Estimates, from a fitted model

Columns: ML-estimated volume per atom [Å³ per atom]; ML-estimated heat of formation [eV/atom]; ML-estimated shear modulus G [gigapascals]
CaBi2H6SO10 = 11.34 -1.46 20.6
MgH4PClO3 = 12.00 -1.54 14.8
Rb3SiPSe7 = 30.8 -0.87 8.1
SrLaB5O10 [P2_1/c] = 10.72 -3.06 55
H8B4WCl2 = 11.60 -0.26 8.0
Li2ZrSi3O10 = 12.11 -3.13 55
CoFeO4 = 10.49 -1.22 55
BaAs2B2H2O10 = 11.64 -2.08 37.8
ZnH6C2SClO = 12.06 -0.51 7.5
CaSF = 17.47 -2.91 31.6
H7Ge6SICl2O3 = 18.12 -0.63 7.5
Rb2AlSeO4F3 = 16.00 -2.41 20.0
DyTaS4 [C2/c] = 21.2 -1.60 31.9
LaO2 = 14.99 -3.27 61
Ti9Ge4 = 16.28 -0.64 81
Mn0.4Fe0.6CO3 [R-3c] = 10.09 -1.65 43.2
Ho2Sn4CN6 = 16.22 -0.53 46.1
PrTlO2 = 18.48 -2.47 29.8
Na0.4Li0.6CdIn2P3O12 = 12.56 -2.34 42.6
Na5BO4 = 12.53 -2.00 25.3
Na2ZnF4 [Pbam] = 12.30 -2.88 25.2
CaHCO3 = 11.17 -2.09 24.4
EuIn = 31.2 -0.58 20.4
Tm2N3H8C6BrO6 = 11.30 -1.03 13.8